Machine-learning estimates for materials that may not exist

Calculations on amorphous Ta2O5-Bi2O3-TeO2 (molar ratio 40.3:27.7:31.9) with ML-r²SCAN with HSE06's shift (remark: a learned potential made the glass; this method failed a lab check) yield a predicted Tauc-plot optical bandgap of 4.01 eV.

Calculations on amorphous SiO2-HfO2-B2O3 (molar ratio 57.4:36.2:6.4) with ML-DFT (r2SCAN) (remark: a learned potential made the glass) yield a static dielectric constant of 6.98.

With ML-r²SCAN+rVV10, we obtain for the C10H12FNO3(110) surface (P2_1) a surface formation energy of 0.13 J m-2.

With ML-DFT (r2SCAN), we obtain for As4Cu3H2K4O16 (P2_1/c) a hole effective mass m_h* of 18.7 m_e.

Calculations on MgMnSe4Zn (Imma) with ML-DFT (r2SCAN) yield a shear elastic modulus of 24.9 GPa.

With ML-RPBE, we obtain for the (0001) surface of CaRhAl4As2 (R-3m) a N adsorption energy (RPBE) of 0.41 eV.

With ML-r²SCAN+U, we obtain for CoNiO5P (P-1) a shear elastic modulus of 73 GPa.

Calculations on TaP (101)/LaRhO3 (001) with ML-r²SCAN+rVV10 (remark: this method failed a lab check) yield an interfacial work of separation of 3.39 J m-2.